Values estimated by a neural network for possibly hypothetical materials.

When an interstitial H atom in Sn$_{5}$ZrTe$_{2}$O$_{16}$ (space group Pmn2$_{1}$, orthorhombic) is calculated with an ML model of the study of a defect (r2SCAN, against HSE06's band edges) (remark: further charges may be stable), the defect's formation energy in mid-gap, under the growth that favours it is -0.06 eV.

When a vacant Sr site in Bi$_{2}$Sr$_{2}$O$_{2}$Te$_{3}$ (space group C2/m, monoclinic) (Δμ at the growth limit of lowest defect ΔH$_{f}$) is calculated with ML-r2SCAN with HSE06 band edges (remark: further charges may be stable), the formation energy with Fermi level in mid gap is 0.59 eV.

We ran an ML model of the study of a defect (r2SCAN, against HSE06's band edges) on an interstitial Ni atom in PtS (space group P4$_{2}$/m, tetragonal) (remark: further charges may be stable) and found that its defect's formation energy in mid-gap, under the growth that favours it is 1.42 eV.

When an In substitutional on P in ZnP$_{2}$ (space group P2$_{1}$/c, monoclinic) is calculated with an ML model of the study of a defect (r2SCAN, against HSE06's band edges) (remark: further charges may be stable), the defect's formation energy in mid-gap, under the growth that favours it is 1.80 eV.

We ran ML-r2SCAN with HSE06 band edges on a Zr substitutional on Lu in TaLuO$_{4}$ (space group C2/c, monoclinic) (Δμ at the growth limit of lowest defect ΔH$_{f}$) (remark: further charges may be stable) and found that its formation energy with Fermi level in mid gap is -1.21 eV.

When Mg on Al's site in AuAlTe2 (space group Ibam) (in the growth that favours it most) is calculated with ML-r2SCAN+rVV10 with HSE06 band edges (remark: further charges may be stable), the formation energy with Fermi level in mid gap is 0.62 eV.

When an interstitial Ga atom in CdS (space group F$\bar{4}$3m, cubic) is calculated with an ML model of the study of a defect (r2SCAN, against HSE06's band edges) (remark: further charges may be stable), the defect's formation energy in mid-gap, under the growth that favours it is 0.97 eV.

We ran ML-r2SCAN+rVV10 with HSE06 band edges on F on Ca's site in CaNiF5 (space group C2/c) (in the growth that favours it most) (remark: further charges may be stable) and found that its formation energy with Fermi level in mid gap is 2.21 eV.

When a Sb interstitial in BiSb$_{7}$O$_{19}$ (space group P$\bar{6}$c2, hexagonal) (Δμ at the growth limit of lowest defect ΔH$_{f}$) is calculated with ML-r2SCAN with HSE06 band edges (remark: further charges may be stable), the formation energy with Fermi level in mid gap is -0.38 eV.

When a Tb substitutional on Y in InYO$_{3}$ (space group P6$_{3}$cm, hexagonal) (Δμ at the growth limit of lowest defect ΔH$_{f}$) is calculated with ML-r2SCAN with HSE06 band edges (remark: further charges may be stable), the formation energy with Fermi level in mid gap is 0.14 eV.

When a Zn-on-Mg antisite defect in ZnMg$_{2}$As$_{2}$ (space group P4$_{2}$mc, tetragonal) (Δμ at the growth limit of lowest defect ΔH$_{f}$) is calculated with ML-r2SCAN+rVV10 with HSE06 band edges (remark: further charges may be stable), the formation energy with Fermi level in mid gap is 0.14 eV.

When an O interstitial in ordered Sn$_{0.5}$Si$_{0.5}$O$_{2}$ (space group I4$_{1}$/amd, tetragonal) is calculated with an ML model of the study of a defect (r2SCAN, against HSE06's band edges) (remark: further charges may be stable), the defect's formation energy in mid-gap, under the growth that favours it is 4.07 eV.

When a Ta substitutional on Ti in ordered Zr$_{0.75}$Ti$_{0.25}$PoO$_{4}$ (space group Cm, monoclinic) (Δμ at the growth limit of lowest defect ΔH$_{f}$) is calculated with ML-r2SCAN with HSE06 band edges (remark: further charges may be stable), the formation energy with Fermi level in mid gap is -0.10 eV.

We ran ML-r2SCAN with HSE06 band edges on a Li substitutional on Zn in ZnGeP$_{2}$ (space group I$\bar{4}$2d, tetragonal) (Δμ at the growth limit of lowest defect ΔH$_{f}$) (remark: further charges may be stable) and found that its formation energy with Fermi level in mid gap is 0.30 eV.

When a Se substitutional on Cl in La$_{2}$NHCl$_{2}$ (space group Ibam, orthorhombic) is calculated with an ML model of the study of a defect (r2SCAN, against HSE06's band edges) (remark: further charges may be stable), the defect's formation energy in mid-gap, under the growth that favours it is 1.12 eV.

We ran ML-r2SCAN+rVV10 with HSE06 band edges on a vacant Na site in Na$_{9}$Ce$_{3}$Si$_{6}$Sn$_{6}$Se$_{19}$ (space group Amm2, orthorhombic) (Δμ at the growth limit of lowest defect ΔH$_{f}$) (remark: further charges may be stable) and found that its formation energy with Fermi level in mid gap is 0.04 eV.

We ran ML-r2SCAN with HSE06 band edges on a Li substitutional on Sr in TaGaSr$_{2}$O$_{6}$ (space group I4/m, tetragonal) (Δμ at the growth limit of lowest defect ΔH$_{f}$) (remark: further charges may be stable) and found that its formation energy with Fermi level in mid gap is 0.43 eV.

We ran ML-r2SCAN+rVV10 with HSE06 band edges on a Mn-on-Fe antisite defect in CrFe$_{2}$MnO$_{6}$ (space group P1, triclinic) (Δμ at the growth limit of lowest defect ΔH$_{f}$) (remark: further charges may be stable) and found that its formation energy with Fermi level in mid gap is 0.05 eV.

When an O substitutional on F in HfAg$_{2}$F$_{6}$ (space group P$\bar{6}$2m, hexagonal) (Δμ at the growth limit of lowest defect ΔH$_{f}$) is calculated with ML-r2SCAN with HSE06 band edges (remark: further charges may be stable), the formation energy with Fermi level in mid gap is 1.39 eV.

We ran ML-r2SCAN with HSE06 band edges on a S-on-Zn antisite defect in Rh$_{2}$Zn$_{5}$VS$_{9}$ (space group P2$_{1}$, monoclinic) (Δμ at the growth limit of lowest defect ΔH$_{f}$) (remark: further charges may be stable) and found that its formation energy with Fermi level in mid gap is 1.97 eV.

When a Rh interstitial in RhAlHfO$_{5}$ (space group Pnma, orthorhombic) (Δμ at the growth limit of lowest defect ΔH$_{f}$) is calculated with ML-r2SCAN with HSE06 band edges (remark: further charges may be stable), the formation energy with Fermi level in mid gap is 5.78 eV.

When a Co substitutional on Ta in VTa$_{9}$O$_{25}$ (space group I$\bar{4}$, tetragonal) (Δμ at the growth limit of lowest defect ΔH$_{f}$) is calculated with ML-r2SCAN with HSE06 band edges (remark: further charges may be stable), the formation energy with Fermi level in mid gap is 2.10 eV.

We ran ML-r2SCAN with HSE06 band edges on a vacant O site in beta-Bi$_{2}$O$_{3}$ (Δμ at the growth limit of lowest defect ΔH$_{f}$) (remark: further charges may be stable) and found that its formation energy with Fermi level in mid gap is -1.01 eV.

We ran ML-r2SCAN with HSE06 band edges on a Dy substitutional on Hf in HfS$_{2}$ (space group Fd$\bar{3}$m, cubic) (Δμ at the growth limit of lowest defect ΔH$_{f}$) (remark: further charges may be stable) and found that its formation energy with Fermi level in mid gap is 1.05 eV.

When a N substitutional on O in Y$_{2}$Si$_{2}$O$_{7}$ (space group P$\bar{1}$, triclinic) (Δμ at the growth limit of lowest defect ΔH$_{f}$) is calculated with ML-r2SCAN with HSE06 band edges (remark: further charges may be stable), the formation energy with Fermi level in mid gap is 1.15 eV.

When interstitial B in B3AlO6 (space group R-3) (in the growth that favours it most) is calculated with ML-r2SCAN with HSE06 band edges (remark: further charges may be stable), the formation energy with Fermi level in mid gap is 5.08 eV.

We ran an ML model of the study of a defect (r2SCAN+rVV10, against HSE06's band edges) on an O substitutional on Se in ordered Hg$_{0.25}$Zn$_{0.75}$Se (space group Pmn2$_{1}$, orthorhombic) (remark: further charges may be stable) and found that its defect's formation energy in mid-gap, under the growth that favours it is 1.00 eV.

When Co on Be's site in Be2SnSiAs4 (space group I-4) (in the growth that favours it most) is calculated with ML-r2SCAN with HSE06 band edges (remark: further charges may be stable), the formation energy with Fermi level in mid gap is 1.13 eV.

When interstitial Al in CsTiSe2S (space group P-1) is calculated with an ML model of the study of a defect (r2SCAN, against HSE06's band edges) (remark: further charges may be stable), the defect's formation energy in mid-gap, under the growth that favours it is 1.93 eV.

When a Sn-on-Be antisite defect in SnBeP$_{2}$ (space group I$\bar{4}$2d, tetragonal) (Δμ at the growth limit of lowest defect ΔH$_{f}$) is calculated with ML-r2SCAN with HSE06 band edges (remark: further charges may be stable), the formation energy with Fermi level in mid gap is 1.05 eV.

We ran ML-r2SCAN with HSE06 band edges on Ru on Si's site in ZnSiAsP (space group I212121) (in the growth that favours it most) (remark: further charges may be stable) and found that its formation energy with Fermi level in mid gap is 2.35 eV.

We ran ML-r2SCAN with HSE06 band edges on a vacant O site in UBaO$_{4}$ (space group Pbcm, orthorhombic) (Δμ at the growth limit of lowest defect ΔH$_{f}$) (remark: further charges may be stable) and found that its formation energy with Fermi level in mid gap is 0.08 eV.